- BaAgCuSe2 in Cmme: ML-DFT (r2SCAN) ion-clamped dielectric constant (r²SCAN) 7.37
- ordered Cd0.5Zn0.5Se in P-4m2, Se-site As (As(Se)), in the growth that favours it most: ML-r2SCAN+rVV10 with HSE06 band edges (remark: further charges may be stable) E_form (E_F at midgap) 0.85 eV
- TiN(001) on PtSi(210) (MnP structure): ML-r2SCAN+rVV10 (remark: this method failed a lab check) work of separation 1.64 J/m^2
- LaInSnGe in Pmmm: ML-DFT (r2SCAN) bulk modulus 61 GPa
- CsGe2I5 in C2/m, (2 0 -1) surface plane, from the bulk band edges: ML-r2SCAN+rVV10 VBM depth below vacuum 5.18 eV
- YGaO3 in Pnma: ML-hybrid DFT (HSE06) total (electronic + ionic) dielectric constant 18.7
- melt-quenched amorphous MgTe7S2: ML-r2SCAN with HSE06's shift (remark: a learned potential made the glass; this method failed a lab check) predicted Tauc-plot optical bandgap 0.66 eV
- LiMgBO3 in Cc: ML-HSEsol optical permittivity ε_opt 2.47
- Mg4B6O12Se in I-43m, at 300 K: ML-DFT (r2SCAN) lattice thermal conductivity κ_pure of isotopically pure material 15.8 W/(m K)
- CdSe/In0.8125Al0.1875P interface grown on Zn0.375Cd0.625Se(001): ML-HSE06 with spin–orbit coupling (remark: this method failed a lab check) conduction-band edge of In0.8125Al0.1875P above that of CdSe 0.59 eV
- Bi2Tl4O9 in Pbam, (0 1 2) surface plane: ML-DFT (r2SCAN) VBM depth below vacuum 5.80 eV
- Fm-3m SrCl2(111) on P4/nmm PbClF(001): ML-r2SCAN+rVV10 with HSE06 band edges valence-band edge of SrCl2 above that of PbClF -0.11 eV
- Cmcm Zr3AlN(001) on R-3m KLaTe2(0001): ML-r2SCAN+rVV10 with HSE06 band edges (remark: this method failed a lab check) electron injection barrier 1.22 eV
- Rb4HgSe3 in Cc: ML-DFT (r2SCAN) ion-clamped dielectric constant (r²SCAN) 3.73
- melt-quenched amorphous K26.1Ta17.4O56.5: ML-DFT (r2SCAN) (remark: a learned potential made the glass) dielectric constant κ (static) 10.5
- amorphous In57Sn32Al7Mg4 oxide: ML-r2SCAN with HSE06's shift (remark: a learned potential made the glass; this method failed a lab check) predicted Tauc-plot optical bandgap 2.24 eV
- YMo2Al4B in I4/mmm: ML-DFT (r2SCAN) free-carrier plasma frequency 2.71 eV
- WS2 monolayer in contact with VN(100): ML-r2SCAN+rVV10 unrelaxed work of adhesion 0.57 J/m^2
- Mg3SbN in Pm-3m: ML-DFT (r2SCAN) (remark: without LO-TO splitting) highest Γ-point phonon frequency 440 cm^-1
- melt-quenched amorphous BC (atomic ratio B:C = 79:21, 2.267 g/cm3): ML-r2SCAN+rVV10 (remark: a learned potential made the glass) E 314 GPa
- Fm-3m Ag(110) on P212121 Ag2GeO3(001): ML-r2SCAN+rVV10 with HSE06 band edges (remark: this method failed a lab check) electron injection barrier 0.22 eV
- Co3P in P6322: ML-DFT (r2SCAN) electron-phonon resistivity at 300 K 60 uOhm cm
- a-SiO2/a-HfO2 heterostructure with a ternary oxide interlayer of 50 cation% Sr and 50 cation% Na: ML-DFT (r2SCAN) (remark: a learned potential made the glass; this method failed a lab check; the HfO2 is largely crystalline) V_t shift -1.416 V
- melt-quenched amorphous Al29.6B7.5Ti2.4O60.5: ML-r2SCAN+rVV10 (remark: a learned potential made the glass) gravimetric density 3.03 g/cm^3